However they are worded, all statements below give machine-learned estimates of the named method's results, not calculations or measurements. Some random noise has been added.

The table lists the surrogate r2SCAN energy of segregation (dopant at the optimal interface site minus dopant in the semiconductor) for interstitial H in the interfacial region of Cd/Ge(001) (remark: an idealized interface) as -1.1 eV.
Estimated interfacial segregation energy (energy at the preferred interface site, taking the semiconductor interior as zero) for the Ni_i defect placed at the amorphous SrO-on-SiGe(001) interface (remark: an idealized interface; a learned potential made the glass) (surrogate r2SCAN): -0.4 eV.
Property: pairwise binding energy; system: Br substituting for Si as a nearest neighbour of a single Co interstitial in Si (Fd-3m) (remark: all defects neutral); surrogate HSE06 value: about 1.68 eV.
Modelling the Ru interstitial at an interface site in the VGe2/SiGe(110) stack (remark: an idealized interface) with surrogate r2SCAN, one finds that the dopant segregation energy is -1.9 eV.
Question: For the nearest-neighbour pair of interstitial Ni and one P atom in place of a host Si atom in Si2N2O (Cmc21), what is the binding energy (drop in energy from two distant neutral defects to one neutral pair) in surrogate HSE06? Answer: 1.81 eV.
In surrogate HSE06, the trap binding energy (last interstitial only, all species neutral, positive if trapped) associated with one Ni atom in an interstitial position attached to a vacancy whose nearest neighbours include four In in Ge is 1.3 eV.
We report the surrogate r2SCAN+rVV10 separation energy per unit area (after relaxation, impurity kept on the side that minimizes the energy) for the In(101)/rock salt-type VC(001) boundary decorated with N at a coverage of 0.39 ML (remark: this method has passed no lab check, and failed one on pairs that react) as about 1.1 J/m².
For the interface between Ni(001) and delafossite-type PtCoO2(01-12) containing an amount of Zr equivalent to 1/3 ML (remark: this method has passed no lab check, and failed one on pairs that react), the relaxed separation work (lower of the values for leaving the impurity on the film or on the substrate) expected from surrogate r2SCAN+rVV10 is about 3.7 J/m2.
For an interstitial Hf atom at the interface of Cr3Si on Si(110) (remark: an idealized interface), the solute segregation energy (energy with the dopant at its preferred interface site less that with it in the semiconductor) expected from surrogate r2SCAN is -2.86 eV.
Checked the surrogate r2SCAN dopant segregation energy for an extra Zn atom between lattice sites at the interface between Rh and Si(111) (remark: an idealized interface) and got -2.7 eV.
The surrogate r2SCAN relaxed separation work for the Co(0001)-on-rutile-type TiO2(101) interface carrying 9.3 atoms/nm² of Cl (remark: not checked against measurements) is 0.03 J/m2.
Result for one Na atom in an interstitial position paired with a substitutional Sr atom at nearest-neighbour distance in Ge, surrogate HSE06 level, defect binding energy (pair and separate parts all uncharged, positive means bound): 1.6 eV.
In the case of the Nb_i defect paired with the Zn-on-Si substitution at nearest-neighbour distance in silicon (remark: all defects neutral), the pairwise binding energy from surrogate HSE06 is 2.19 eV.
Property: neutral-interstitial binding energy; system: interstitial Na bound to a complex of one vacancy and four As on adjoining lattice sites in Si; surrogate HSE06 value: 2.42 eV.
Turning to the Ag interstitial at the interface that Si(001) forms with amorphous Ga2O3 (remark: an idealized interface; a learned potential made the glass), the surrogate r2SCAN interfacial dopant segregation energy amounts to about -2.0 eV.
